Calculated results with some random noise added

At the approximate HSE06 level, the Al_Zr-Sc_Hf pair in HfZrO4 (Pc) (an ordered alloy) (remark: the host may rearrange around Al_Zr–Sc_Hf(0); Al_Zr–Sc_Hf can rearrange into a lower defect) shows a stabilization energy of the pair in Al_Zr(0) + Sc_Hf(0) → Al_Zr–Sc_Hf(0) of 1.54 eV.
At the approximate HSE06 level, Ca replacing a Hf atom paired with N at an O site in monoclinic HfO2 (P21/c) (remark: the host may rearrange around Ca_Hf(0); the host may rearrange around N_O(+3)) shows a defect-pair binding energy for Ca_Hf(0) + N_O(+3) → Ca_Hf–N_O(+3) of 2.96 eV.
According to approximate HSE06, the V_Be-V_O complex in wurtzite BeO has a binding energy of the pair in charge state -1 of 2.05 eV.
According to approximate HSE06, one Zn atom in place of a host Si atom next to the Fe interstitial in diamond cubic Si (Fd-3m) has a binding energy with pair and constituents neutral of 1.94 eV.
According to approximate HSE06, the first-neighbour pair formed by substitutional B on the C site and one Si atom in place of a host C atom in 4H-SiC (remark: at or just beyond a band edge in HSE06) has a +2/+1 level relative to the VBM of -0.06 eV.
According to approximate r2SCAN, Na_int, q = +1 in InP (F-43m) (zinc-blende) has a hopping barrier for long-range diffusion (in all three dimensions) of 1.14 eV.
According to approximate HSE06, a Zr atom occupying an Al site in α-Al2O3 has a transition level above valence band (0/-1) of 7.18 eV.
According to approximate HSE06, substitutional C on the Si sublattice paired with an O atom at an interstitial site in α-quartz SiO2 has a pair binding energy at total charge +1 of 1.63 eV.
At the approximate HSE06 level, a single H interstitial next to the Na_Sn substitutional defect in litharge-type SnO shows a binding energy (positive if they attract) (Fermi level at mid-gap) of 0.2 eV.
According to approximate HSE06, the nearest-neighbour configuration of the C_N substitutional defect and a vacant N site in wurtzite AlN has a transition level above valence band (0/-1) of 4.82 eV.
At the approximate r2SCAN level, Sn_Al + V_Al complex in charge state -2 in AlAs (zinc-blende) shows a long-range migration barrier (in all three dimensions) of 2.21 eV.
According to approximate HSE06, O substituting for N and the N monovacancy side by side in sinoite (Si2N2O) (remark: v_N can rearrange into a lower defect) has a binding energy of the -1 complex of 1.52 eV.
According to approximate HSE06, substitutional Al on the Si sublattice paired with P in place of one Si atom in HfSiO4 (I41/amd) has a stabilization energy of the pair in Al_Si(0) + P_Si(+1) → Al_Si–P_Si(+1) of 0.02 eV.
At the approximate r2SCAN level, Y migration by the vacancy mechanism in GeO2 (P42/mnm) (rutile, on Ge's site, paired with a vacancy of Ge, charge -5) (remark: The guest and the vacancy have formal charges of one sign, so they may repel, and be kept together only by the definition) shows a migration barrier (within the (1 1 0) plane) of 2.37 eV.
According to approximate HSE06, aluminum on the gallium site paired with an extra, interstitial fluorine atom in wurtzite GaN (remark: Al_Ga–F_i can rearrange into a lower defect; F_i can rearrange into a lower defect) has a neutral complex dissociation energy of -0.07 eV.
At the approximate HSE06 level, Ge at a Zr site next to Nb at a Zr site in monoclinic ZrO2 shows a ε(-1/-2) above the valence band maximum of 3.88 eV.
At the approximate HSE06 level, a vacant O site as a nearest neighbour of Ge occupying one Ga site in β-Ga2O3 (remark: Ge_Ga–v_O(+3) has rearranged away from the named sites) shows a transition level for +3/+1 relative to the VBM of 2.56 eV.
At the approximate HSE06 level, Ta on the W sublattice in the first coordination shell of the O-on-S substitution in 2H-WS2 (P63/mmc) shows an equilibrium binding energy at the valence band's top of 0.37 eV.
According to approximate HSE06, the nearest-neighbour configuration of one Mo atom in place of a host In atom and N substituting for O in bixbyite In2O3 (remark: the host may rearrange around Mo_In–N_O(+7); Mo_In–N_O(+7) may not be converged; the host may rearrange around Mo_In–N_O(+4)) has a transition level above valence band (+7/+4) of 0.48 eV.
At the approximate r2SCAN level, interstitially diffusing Pt in charge state +2 in InGaZnO4 (P2/m) (ordered crystalline) shows a kinetic barrier to long-range diffusion (along [0 1 0]) of 2.25 eV.
According to approximate HSE06, substitutional N on the O sublattice paired with Na substituting for Mg in rock-salt MgO has a transition level above valence band (+3/0) of 0.83 eV.
According to approximate HSE06, substitutional Se on the As site immediately neighbouring Be at a site normally held by Ga in zinc-blende GaAs (F-43m) has a binding energy evaluated at the conduction band's bottom of 0.36 eV.
At the approximate r2SCAN level, aluminum migration by the interstitial mechanism in Y2O3 (Ia-3) (bixbyite, charge +1) shows a migration barrier (in all three dimensions) of 0.52 eV.
At the approximate HSE06 level, a vacancy of La next to a vacancy of O in rhombohedral LaAlO3 shows a neutral complex dissociation energy of 7.59 eV.